Estimates for ideal, clean interfaces

| formula | method | work of separation (WoS) [J m⁻²] |
|---|---|---|
| TiB2(10-12)/Ta2Si(101) | ML-r2SCAN+rVV10 | 4.24 |
| LaCuO3(11-20)/BiTi8O7(010) | ML-r2SCAN+rVV10 | 3.56 |
| ScSe(100)/HgIn(10-14) | ML-r2SCAN+rVV10 | 0.99 |
| ScB2(0001)/Sn(110) | ML-r2SCAN+rVV10 | 2.66 |
| CaO(100)/AgAlSe2(103) | ML-r2SCAN+rVV10 | 0.57 |
| LaRh(010)/Be(0001) | ML-r2SCAN+rVV10 | 2.22 |
| R-3m B13C2(0001) on Pm-3m HoHg(100) | ML-r2SCAN+rVV10 | 3.8 |
| R-3m CsICl2(11-20) on P63/mmc InSe(0001) | ML-r2SCAN+rVV10 | 0.19 |
| W2C(111)/NbSb2(001) | ML-r2SCAN+rVV10 | 3.78 |
| YIr2(111)/VRh3(111) | ML-r2SCAN+rVV10 | 4.11 |
| Lu(10-10)/TiAl3(001) | ML-r2SCAN+rVV10 | 3.14 |
| R-3c InF3(01-12) on Pnma Li3PO4(110) | ML-r2SCAN+rVV10 | 1.24 |